Output of a DFT surrogate for real and hypothetical materials:

Compound & Space group & Theory & Remark & Predicted offset of the absorption onset above the band gap [eV] \\
\hline
KTaSi2O7 & P4bm & ML-r²SCAN shifted to the HSE06 gap & - & 0.365 \\
RbNaY2O4 & P-6m2 & ML-r²SCAN shifted to the HSE06 gap & - & 0.201 \\
SrEuV$_2$O$_7$ (strontium europium vanadium oxide) & Pnma & ML-r²SCAN shifted to the HSE06 gap & - & 0.003 \\
SmH$_{21}$Pb$_7$C$_7$O & Cc & ML-r²SCAN+rVV10 shifted to the HSE06 gap & 4f levels left out & 0.157 \\
C6H4O2NI & P21 & ML-r²SCAN+U shifted to the HSE06 gap & - & 0.071 \\
PbMnF$_4$ (lead manganese fluoride) & Cmcm & ML-r²SCAN+U shifted to the HSE06 gap & - & 0.409 \\
BaV2O2F8 & C2/m & ML-r²SCAN+rVV10 shifted to the HSE06 gap & - & 0.087 \\
CsNaPuSe3 & Cmcm & ML-r²SCAN+rVV10 shifted to the HSE06 gap & - & 0.202 \\
Ra$_3$Mn$_2$ZrO$_9$ (radium manganese zirconium oxide) & P6$_3$/mmc & ML-r²SCAN+U shifted to the HSE06 gap & - & 0.126 \\
Tl$_2$TaSCl$_5$ & I4mm & ML-r²SCAN+rVV10 shifted to the HSE06 gap & - & 0.456 \\
MgNi$_3$TiO$_8$ (magnesium nickel titanium oxide) & P1 & ML-r²SCAN+U shifted to the HSE06 gap & - & 0.174 \\
Cs2LiRh3F12 & R-3m & ML-r²SCAN shifted to the HSE06 gap & - & 0.083 \\
CaCu$_4$S$_3$ (calcium copper sulfide) & Cmcm & ML-r²SCAN shifted to the HSE06 gap & - & 0.307 \\
Ba$_4$Ca$_2$Hg$_3$P$_6$ (barium calcium mercury phosphide) & P2 & ML-r²SCAN+rVV10 shifted to the HSE06 gap & - & 0.170 \\
Tb$_7$PrH$_{16}$Cl$_8$O$_{16}$ & Pnma & ML-r²SCAN+rVV10 shifted to the HSE06 gap & 4f levels left out & 0.333 \\
Cs$_2$Ag$_2$PtBr$_6$ (cesium silver platinum bromide) & C2/m & ML-r²SCAN+rVV10 shifted to the HSE06 gap & - & 0.484 \\